Neural-network predictions for known or invented materials (not calculations):

- hexagonal Hg₃AsSe₄I (P6₃mc, hexagonal): ML-r2SCAN+rVV10 vibrational free energy (100 K) 8 meV/atom
- CaCuPtO3 (C2/m): ML-r2SCAN vibrational free energy (100 K) 55 meV/atom
- cubic Mg₄Ge₆O₁₂S (I4̄3m, cubic): ML-r2SCAN vibrational free energy (100 K) 68 meV/atom
- Te3P3Ru2Rh (P213): ML-r2SCAN vibrational free energy (100 K) 39 meV/atom
- Sr6Mg2Ta3SbO18 (R-3): ML-r2SCAN vibrational free energy (100 K) 58 meV/atom
- LuWN3 (Ama2): ML-r2SCAN vibrational free energy (100 K) 69 meV/atom
- monoclinic MgTiB₂O₆ (P2/m, monoclinic): ML-r2SCAN+U vibrational free energy (100 K) 103 meV/atom
- rhombohedral Lu₂K₃Cl₉ (R3̄c, rhombohedral): ML-r2SCAN+rVV10 vibrational free energy (100 K) 17 meV/atom
- Sm2O2Se (P-3m1): ML-r2SCAN vibrational free energy (100 K) 42 meV/atom
- monoclinic CdNa₂GeTe₃Se (Cm, monoclinic): ML-r2SCAN+rVV10 vibrational free energy (100 K) 12 meV/atom
- Al3Zn2Sn2As2F27 (Pbcm): ML-r2SCAN vibrational free energy (100 K) 55 meV/atom
- orthorhombic Ta₁₄S₅ (Pnma, orthorhombic): ML-r2SCAN vibrational free energy (100 K) 30 meV/atom